Learned estimates of DFT results for real and hypothetical materials:

At the ML-DFT (r2SCAN) level, the (001) surface of Fe3Rh2Ir3 (Pmmm) shows a work function of 4.74 eV.